{"formula": "Sn₂(AsO₄)₂(SO₄)", "sg": "Cc", "xc": "ML-HSE", "estimated smallest direct band-gap energy E_g,dir [eV]": 4.7}
{"formula": "H₁₇C₁₅IN₄O₆", "sg": "P2₁", "xc": "ML-HSE", "estimated smallest direct band-gap energy E_g,dir [eV]": 2.9}
{"formula": "Cs₃LaP₂O₆", "sg": "P3̄m1", "xc": "ML-r²SCAN", "estimated smallest direct band-gap energy E_g,dir [eV]": 3.7}
{"formula": "TbVF4", "sg": "Pmc21", "xc": "ML-r²SCAN", "remark": "4f levels left out", "estimated smallest direct band-gap energy E_g,dir [eV]": 1.1}
{"formula": "BiCuSe₂", "sg": "R3̄m", "xc": "ML-r²SCAN", "estimated smallest direct band-gap energy E_g,dir [eV]": 1.2}
{"formula": "C₁₄H₁₂Br₂Cu₂N₆", "sg": "C2/c", "xc": "ML-r2SCAN+rVV10", "estimated smallest direct band-gap energy E_g,dir [eV]": 1.0}
{"formula": "HfSn₂O₆", "sg": "Pnn2", "xc": "ML-HSE", "estimated smallest direct band-gap energy E_g,dir [eV]": 3.9}
{"formula": "Na₃CrO₄", "sg": "C2", "xc": "ML-r2SCAN+U", "estimated smallest direct band-gap energy E_g,dir [eV]": 0.8}
{"formula": "Rb5LaBi4Te10", "sg": "P2/m", "xc": "ML-HSE", "estimated smallest direct band-gap energy E_g,dir [eV]": 1.9}
{"formula": "Ba8Mn3Os4WO24", "sg": "R-3m", "xc": "ML-r2SCAN+U", "estimated smallest direct band-gap energy E_g,dir [eV]": 0.7}
{"formula": "Rb5Ag3Ni8Cr12O48", "sg": "P1", "xc": "ML-r2SCAN+U", "estimated smallest direct band-gap energy E_g,dir [eV]": 1.8}
{"formula": "C₁₆H₁₆FMnN₂O₃", "sg": "P2₁", "xc": "ML-r2SCAN+rVV10", "estimated smallest direct band-gap energy E_g,dir [eV]": 2.7}
{"formula": "K₂MnBe₂F₈", "sg": "R3̄m", "xc": "ML-r²SCAN", "estimated smallest direct band-gap energy E_g,dir [eV]": 4.6}
{"formula": "YCuOSe", "sg": "P4/nmm", "xc": "ML-HSE", "estimated smallest direct band-gap energy E_g,dir [eV]": 2.4}
{"formula": "CuInCdS₃", "sg": "Cmc2₁", "xc": "ML-HSE06+D3", "estimated smallest direct band-gap energy E_g,dir [eV]": 1.3}
{"formula": "KPuO₃", "sg": "R3̄c", "xc": "ML-r²SCAN", "estimated smallest direct band-gap energy E_g,dir [eV]": 0.9}
{"formula": "RbSr₂SbO₅", "sg": "Immm", "xc": "ML-r²SCAN", "estimated smallest direct band-gap energy E_g,dir [eV]": 3.4}
{"formula": "Mg₃Be₄ZnH₁₆", "sg": "P1̄", "xc": "ML-HSE", "estimated smallest direct band-gap energy E_g,dir [eV]": 5.5}
{"formula": "ErH₁₂C₁₄N₂O₂F₄", "sg": "C2/c", "xc": "ML-r2SCAN+rVV10", "remark": "4f levels left out", "estimated smallest direct band-gap energy E_g,dir [eV]": 2.9}
{"formula": "yttrium oxyorthogermanate", "sg": "I4̄m2", "xc": "ML-r²SCAN", "estimated smallest direct band-gap energy E_g,dir [eV]": 4.5}
{"formula": "LiAc₃Co₂O₉", "sg": "P321", "xc": "ML-r2SCAN+U", "estimated smallest direct band-gap energy E_g,dir [eV]": 1.4}
{"formula": "BaCaGeSe4", "sg": "R3", "xc": "ML-r2SCAN+rVV10", "estimated smallest direct band-gap energy E_g,dir [eV]": 2.2}
{"formula": "RbNaAgCuS₂", "sg": "P4̄m2", "xc": "ML-HSE06+D3", "estimated smallest direct band-gap energy E_g,dir [eV]": 2.3}
{"formula": "Ba₂H₂O", "sg": "I4/mmm", "xc": "ML-HSE", "estimated smallest direct band-gap energy E_g,dir [eV]": 3.2}